Estimates for ideal, clean interfaces

| crystal | theory | remark | work of separation per unit area [J/m2] |
|---|---|---|---|
| Ti2N (210) (P4_2/mnm) deposited on CrN (100) (Fm-3m) | ML-r²SCAN+rVV10 | this method failed a lab check: work of separation | 3.45 |
| Ti (0001) (P6_3/mmc) deposited on Ta2B (101) (I4/mcm) | ML-r²SCAN+rVV10 | - | 4.81 |